GeRuS [Pmn21], Cl on S's site
functional: ML-DD-RSH-CAM
remark: further charges may be stable
transition level above valence band (+1/0): 0.9 eV

NaBiO2 [R-3m, #166], Bi_Na
functional: ML-r²SCAN with HSE06 band edges
remark: further charges may be stable
transition level above valence band (+1/0): 2.3 eV

Mg3Bi6O16 [P321, #150], Mg_O
functional: ML-DD-RSH-CAM
remark: further charges may be stable
transition level above valence band (+1/0): 2.1 eV

InZr2SiN5 [P21/m], interstitial Zr
functional: ML-HSE06
remark: further charges may be stable
transition level above valence band (+1/0): 2.4 eV

Zn2Si2AsP3 [C2, #5], In_Zn
functional: ML-HSE06
remark: further charges may be stable
transition level above valence band (+1/0): 1.9 eV

ZrSnO4 [I4_1/a, #88], Gd_Sn
functional: ML-HSE06
remark: further charges may be stable; 4f levels left out
transition level above valence band (+1/0): 0.7 eV

CsTaB2O6 [Pmn2_1, #31], C_B
functional: ML-DD-RSH-CAM
remark: further charges may be stable
transition level above valence band (+1/0): 5.0 eV

Ca2CuZn2P3 [P6_3/mmc, #194], Al_Zn
functional: ML-HSE06
remark: further charges may be stable
transition level above valence band (+1/0): 0.8 eV

ScTaO4 [P2/c], Cl on O's site
functional: ML-r²SCAN with HSE06 band edges
remark: further charges may be stable
transition level above valence band (+1/0): 4.7 eV

BaSi6N8 [Imm2, #44], C_N
functional: ML-HSE06
remark: further charges may be stable
transition level above valence band (+1/0): 0.2 eV

double perovskite Sr2MgWO6 [I4/m, #87], Ir_Mg
functional: ML-HSE06
remark: further charges may be stable
transition level above valence band (+1/0): 3.3 eV

Ta2O5 [P4_2/mmc, #131], Cl_O
functional: ML-r²SCAN with HSE06 band edges
remark: further charges may be stable
transition level above valence band (+1/0): 3.6 eV

BaCr2TeS3 [Fdd2, #43], Te_Cr
functional: ML-r²SCAN+rVV10 with HSE06 band edges
remark: further charges may be stable
transition level above valence band (+1/0): 0.6 eV

RbGaH2Br2 [P4_2/nmc, #137], H_i
functional: ML-HSE06
remark: further charges may be stable
transition level above valence band (+1/0): 2.8 eV

ordered Hf0.75Zr0.25O2 [R-3m, #166], Zr_i
functional: ML-HSE06
remark: further charges may be stable
transition level above valence band (+1/0): 4.4 eV

Ba3SbN [P6_3/mmc, #194], O_Sb
functional: ML-r²SCAN+rVV10 with HSE06 band edges
remark: further charges may be stable
transition level above valence band (+1/0): 0.8 eV

PbTiGeO6 [P21/c], O vacancy
functional: ML-HSE06
remark: further charges may be stable
transition level above valence band (+1/0): 2.1 eV

AgAuTeS3 [P2_1/m, #11], F_S
functional: ML-HSE06
remark: further charges may be stable
transition level above valence band (+1/0): 0.3 eV

CaAsP [C2], O on P's site
functional: ML-HSE06
remark: further charges may be stable
transition level above valence band (+1/0): 0.4 eV

ZnAl6GeP8 [Pmn2_1, #31], C_P
functional: ML-HSE06
remark: further charges may be stable
transition level above valence band (+1/0): 0.0 eV

Na2MnTeO6 [P-31c, #163], Tm_Na
functional: ML-HSE06
remark: further charges may be stable; 4f levels left out
transition level above valence band (+1/0): 3.2 eV

Cu2ZnGeTe3S [Cm], Pt on Zn's site
functional: ML-r²SCAN+rVV10 with HSE06 band edges
remark: further charges may be stable
transition level above valence band (+1/0): 0.0 eV

Al17Te21N3 [P1, #1], Te_i
functional: ML-HSE06
remark: further charges may be stable
transition level above valence band (+1/0): 0.6 eV

chalcopyrite BeGeAs2, Al_Be
functional: ML-HSE06
remark: further charges may be stable
transition level above valence band (+1/0): 1.3 eV

C22H10N8PtS8 [P-1, #2], V_N
functional: ML-HSE06
remark: further charges may be stable
transition level above valence band (+1/0): 0.1 eV

LaTa3O9 [P2_1/m, #11], Sb_O
functional: ML-r²SCAN with HSE06 band edges
remark: further charges may be stable
transition level above valence band (+1/0): 3.3 eV

spinel Er2MgSe4, F_Se
functional: ML-HSE06
remark: further charges may be stable; 4f levels left out
transition level above valence band (+1/0): 2.2 eV

SnS2 [P-3m1, #164], Nb_Sn
functional: ML-HSE06
remark: further charges may be stable
transition level above valence band (+1/0): 1.2 eV

MgAl2O4 [P2_12_12_1, #19], V_O
functional: ML-HSE06
remark: further charges may be stable
transition level above valence band (+1/0): 4.1 eV

ordered GaSb0.75As0.25 [I-42m, #121], Si_Ga
functional: ML-r²SCAN+rVV10 with HSE06 band edges
remark: further charges may be stable
transition level above valence band (+1/0): 0.9 eV

Sr2ScRhO5 [Cmc2_1, #36], F_O
functional: ML-HSE06
remark: further charges may be stable
transition level above valence band (+1/0): 1.9 eV

Mg2SiO4 [P-3m1, #164], V_O
functional: ML-DD-RSH-CAM
remark: further charges may be stable
transition level above valence band (+1/0): 5.1 eV